Calculated results with some random noise added

Q: What does approximate HSE06 give for one Li atom in place of a host Al atom directly beside substitutional C on the N site in wurtzite AlN (remark: C_N–Li_Al can rearrange into a lower defect)?
A: The binding energy of the pair in charge state -1 is 1.01 eV.

Q: What does approximate HSE06 give for the V_Si-O_i pair in beta-Si3N4 (remark: v_Si–O_i(0) can rearrange into a lower defect; v_Si–O_i can rearrange into a lower defect; v_Si can rearrange into a lower defect)?
A: The E_B (neutral) is 2.52 eV.

Task: estimate the approximate HSE06 result for fluorine substituting for oxygen paired with a hafnium atom occupying an indium site in cubic In2O3.
Answer: binding energy evaluated at the host's own trapped hole's level -0.38 eV

Task: estimate the approximate HSE06 result for Be on Ga's site next to Si on As's site in zinc-blende GaAs (space group F-43m).
Answer: complex binding energy with E_F at the valence band's top 0.15 eV

Q: What does approximate HSE06 give for the Fe_Ga-Hf_Ga pair in β-Ga2O3?
A: The binding energy (positive if they attract) (Fermi level at mid-gap) is 0.31 eV.

Task: estimate the approximate HSE06 result for the first-neighbour pair formed by substitutional Sb on the Si site and the Pt-on-Si substitution in silicon.
Answer: binding energy (positive if they attract) (Pt_Si(-1) + Sb_Si(+1) → Pt_Si–Sb_Si(0)) 1.03 eV

Q: What does approximate HSE06 give for a Be interstitial beside substitutional As on the N sublattice in wurtzite GaN (remark: the host may rearrange around As_N–Be_i(0))?
A: The complex binding energy for total charge 0 is 0.24 eV.

Q: What does approximate HSE06 give for the S_C-F_i complex in 4H-SiC (space group P63mc)?
A: The association energy for S_C(+2) + F_i(-1) → S_C–F_i(+1) is 1.13 eV.